Estimates for ideal, clean interfaces

compound & method & remark & work of separation [J/m²] \\
\hline
film of TiGe2(001) on TaRu(110) & ML-estimated r2SCAN+rVV10 & - & 3.9 \\
film of Au(100) on NbSi2(0001) & ML-estimated r2SCAN+rVV10 & - & 2.9 \\
film of Bi2O3(010) on LaNbO4(010) & ML-estimated r2SCAN+rVV10 & - & 0.5 \\
F-43m InP(110) on I-42d AgInS2(110) & ML-estimated r2SCAN+rVV10 & - & 1.4 \\
film of orthorhombic BaTiO3(010) on CaZrO3(100) & ML-estimated r2SCAN+rVV10 & - & 2.7 \\
film of Ta2Ni(211) on PdCu3(110) & ML-estimated r2SCAN+rVV10 & - & 4.5 \\
P4/mmm CoPt(001) on I4/mmm Ba4As2O(101) & ML-estimated r2SCAN+rVV10 & this method failed a lab check: work of separation & 1.8 \\
film of SmRh(110) on TaN(10-11) [P-62m] & ML-estimated r2SCAN+rVV10 & - & 3 \\
film of hexagonal La(0001) on AlF3(0001) & ML-estimated r2SCAN+rVV10 & this method failed a lab check: work of separation & 1.7 \\
film of Co2FeGa(100) on AgCuS(010) & ML-estimated r2SCAN+rVV10 & this method failed a lab check: work of separation & 2.6 \\
film of Al(111) on BaF2(111) & ML-estimated r2SCAN+rVV10 & this method failed a lab check: work of separation & 0.5 \\
film of TaP(101) on TiSe(10-10) & ML-estimated r2SCAN+rVV10 & - & 1.8 \\
film of NbB2(0001) on CuNbO3(021) & ML-estimated r2SCAN+rVV10 & this method failed a lab check: work of separation & 3 \\
P6/mmm MgB2(0001) on Fd-3m YRh2(111) & ML-estimated r2SCAN+rVV10 & - & 5.2 \\
film of V(110) on HoMg(110) & ML-estimated r2SCAN+rVV10 & - & 2.9 \\
film of GdSb(100) on ZrSiS(001) & ML-estimated r2SCAN+rVV10 & - & 1.2 \\
film of VTc(100) on 6H SiC(10-10) & ML-estimated r2SCAN+rVV10 & this method failed a lab check: work of separation & 5.3 \\
film of Fe(110) on TiAl3(001) & ML-estimated r2SCAN+rVV10 & - & 4.4 \\
film of TiGe2(001) on ScSb(100) & ML-estimated r2SCAN+rVV10 & - & 1.5 \\
film of ZrTe(10-10) on Lu(10-10) & ML-estimated r2SCAN+rVV10 & - & 1.9 \\
film of NdGa2(0001) on Nb5Te4(110) & ML-estimated r2SCAN+rVV10 & - & 1.6 \\
P-6m2 WN(0001) on I-43m Pd16S7(110) & ML-estimated r2SCAN+rVV10 & - & 4.1 \\
film of Pt2Te3(0001) on RuB2(110) & ML-estimated r2SCAN+rVV10 & - & 1.1 \\
film of Sb2Te(0001) on Sc4C3(110) & ML-estimated r2SCAN+rVV10 & this method failed a lab check: work of separation & 2.3 \\